Rough figures, taken from calculations and perturbed at random.

Question: For a F_O-P_Si pair in alpha-quartz SiO₂ (P3₂21) (remark: the host may rearrange around F_O(0)), what is the E_b for neutral defects (> 0 is attractive) in approximate HSE06? Answer: about 4.75 eV.
The value we adopt for the approximate r2SCAN with HSE06 band edges barrier height Φ_Bn of Pd₃Sn on an InGaAs₂(001) substrate (remark: this method failed its lab check) is -0.40 eV.
The entry for a Sr_Hf-Ti_Hf pair in HfZrO₄ (Pc, alloy with ordered site occupancy) (remark: the host may rearrange around Sr_Hf–Ti_Hf(0)) records the approximate HSE06 E_b for neutral defects (> 0 is attractive) as 0.8 eV.
The approximate r2SCAN+rVV10 with HSE06 band edges result for the conduction band step from GeSe to ZrSeS of ZrSeS/GeSe bilayer (remark: unreliable, as it has next to no gap) is -0.9 eV.
For the E_b for neutral defects (> 0 is attractive) of a Sn_Si-Kᵢ pair in low quartz (SiO₂) (remark: the host may rearrange around Sn_Si–K_i(0)), approximate HSE06 yields about 2.89 eV.
